La3Hf2Zr2Ti3Co20 (I4/mmm) by ML-DFT (r2SCAN) => average imaginary part of the interband relative permittivity (800–2500 nm) 40
orthorhombic Pt3Zn2 (Pnma, #62) by ML-DFT (r2SCAN) => average imaginary part of the interband relative permittivity (800–2500 nm) 50
tetragonal MgNp4Se5 (I4/m, #87) by ML-DFT (r2SCAN) => average imaginary part of the interband relative permittivity (800–2500 nm) 17
orthorhombic ErWRb2 (Pnma, #62) by ML-DFT (r2SCAN) => average imaginary part of the interband relative permittivity (800–2500 nm) 17